ML-r2SCAN, from the Fermi surface gives K2LiTe [R3m, #160] a ⟨ωp⟩ of 2.40 eV.

ML-DFT-r2SCAN gives ordered RhGe0.25Si0.75 [P21/m, #11] an unscreened plasma frequency of 3.80 eV.

ML-DFT-r2SCAN gives La2Ga2AsPIr4 [P-3m1, #164] an unscreened plasma frequency of 3.57 eV.

ML-DFT-r2SCAN predicts that YSbAu2Cd4 [R-3m] has an unscreened plasma frequency of 4.39 eV.

ML-r2SCAN+rVV10 gives La8Sc4As2P4S9 [P4mm, #99] an unscreened plasma frequency of 1.18 eV.

ML-r2SCAN, from the Fermi surface gives Zr4Co2Mg [Fd-3m] a ⟨ωp⟩ of 1.81 eV.

ML-r2SCAN+rVV10 gives Ba3PtAs [P21/c, #14] an unscreened plasma frequency of 1.16 eV.

ML-DFT-r2SCAN gives ScMgNiIr [F-43m] an unscreened plasma frequency of 3.81 eV.

ML-DFT-r2SCAN predicts that ScPdGa2 [Cmcm] has an unscreened plasma frequency of 4.31 eV.

ML-DFT-r2SCAN predicts that Zr28Sn3As8Ir7Rh4 [P4/mcc, #124] has an unscreened plasma frequency of 1.89 eV.

ML-DFT-r2SCAN predicts that Mg6Si5 [Ibam, #72] has an unscreened plasma frequency of 3.11 eV.

ML-DFT-r2SCAN gives Y6C2ONb3 [C2/m, #12] an unscreened plasma frequency of 2.13 eV.